Q: What does ML-r2SCAN+rVV10 give for the ruthenium diboride (210)–osmium(0001) interface (remark: this method failed a lab check)?
A: The work of separation is 4.2 J m-2.

Task: estimate the ML-r2SCAN result for tetragonal SrIr2InSn (P4/nmm).
Answer: K_0 114 GPa

Task: estimate the ML-r2SCAN on a learned potential's paths result for interstitial Pt (Pt_i) diffusion in cubic HfPt2 (Fd-3m) (path: the easiest).
Answer: migration energy 0.9 eV

Q: What does ML-r2SCAN and r2SCAN+rVV10 give for orthorhombic Rb6Tl4S9O6 (Cmce)?
A: The ε_∞ is 4.0.

Q: What does ML-r2SCAN give for orthorhombic TlK2LaAu2O7 (Pmm2)?
A: The average electron effective mass is 0.8 m_e.

Task: estimate the ML-r2SCAN with HSE06's shift result for amorphous Hf89N11 oxide (remark: a learned potential made the glass; this method failed a lab check).
Answer: estimated Tauc gap 4.7 eV

Task: estimate the ML-r2SCAN+rVV10 result for amorphous In2O3-SnO2-Al2O3-HfO2 (29.9 mol% In2O3, 16.1 mol% Al2O3 and 13.1 mol% HfO2, balance SnO2) (remark: a learned potential made the glass).
Answer: material density 6.4 g/cc

Q: What does ML-r2SCAN+rVV10 with HSE06 band edges give for the I-42d zinc silicon arsenide (101)/P-3m1 Ag2BaS2(10-11) heterojunction?
A: The valence band lineup (ZnSiAs2 measured from Ag2BaS2) is 0.6 eV.

Q: What does ML-r2SCAN+rVV10 give for monoclinic Co24TaSe50 (C2/m)?
A: The plasma energy is 1.5 eV.

Task: estimate the ML-r2SCAN+rVV10 result for the trigonal KYZn4P4 (10-12) surface (P-3m1) (from the bulk band edges).
Answer: VBM depth below vacuum 4.1 eV

Task: estimate the ML-HSEsol result for tetragonal HgCdTe2 (I-42d).
Answer: ε_∞ 9

Q: What does ML-r2SCAN+rVV10 with HSE06 band edges give for the cobalt(0001)/single-layer α-In2Se3 (tetrahedral indium down) junction (remark: this method failed a lab check)?
A: The E_c − E_F at the interface is 0.1 eV.

Q: What does ML-r2SCAN give for amorphous Si0.79Ta0.21OxNy (N/(N+O) = 0.36) (remark: a learned potential made the glass)?
A: The energy of formation per atom is -2.1 eV/atom.

Task: estimate the ML-DD-RSH-CAM result for P_Si in hexagonal Bi2Si3O9 (P63/m) (remark: further charges may be stable).
Answer: ε(0/−) − E_v 5.9 eV

Q: What does an ML model of the study of a defect (r2SCAN, against HSE06's band edges) give for H_i in monoclinic MgZn7O8 (Cm) (remark: further charges may be stable)?
A: The ΔH_f of the defect at E_F = E_VBM + E_g/2 in its most favorable growth limit is 0.6 eV.

Q: What does ML-r2SCAN+rVV10 give for amorphous SrO/P2O5-doped SiO2 (11.6 mol% SrO and 5.8 mol% P2O5) (remark: a learned potential made the glass)?
A: The E is 60 GPa.

Q: What does ML-r2SCANh give for tetragonal La2TcO5 (I4/m)?
A: The ε_∞ is 5.1.

Task: estimate the ML-HSE06+SOC result for the junction between In0.5625Al0.1875Ga0.25As and Al0.625Ga0.375As0.4375Sb0.5625 grown on In0.75Al0.25As(001) (remark: this method failed a lab check).
Answer: valence band lineup (In0.5625Al0.1875Ga0.25As measured from Al0.625Ga0.375As0.4375Sb0.5625) -0.2 eV

Task: estimate the ML-r2SCAN+rVV10 with HSE06 band edges result for the cobalt(10-10)/single-layer platinum diselenide junction (remark: this method failed a lab check).
Answer: E_c − E_F at the interface 1.1 eV

Q: What does ML-r2SCAN with HSE06 band edges give for the c-BN(110)–C49-TiSi2 interface (remark: this method failed a lab check)?
A: The E_c − E_F at the interface is 2.9 eV.

Q: What does ML-r2SCAN give for rhombohedral Na2HF (R-3m)?
A: The K_0 is 34 GPa.

Q: What does ML-r2SCAN give for the (31-1) surface of MgMo4 (C2/m)?
A: The γ_surf is 2.3 J m-2.

Q: What does ML-r2SCAN give for tetragonal MnTiN2 (I-42d) (remark: without LO-TO splitting)?
A: The highest phonon wavenumber at q = 0 (without LO–TO splitting) is 697 cm-1.

Q: What does ML-r2SCAN, quasi-harmonic to first order give for CaPt2GeSi (P4/nmm)?
A: The mean linear thermal expansion coefficient at room temperature from r2SCAN is 12 10⁻⁶/K.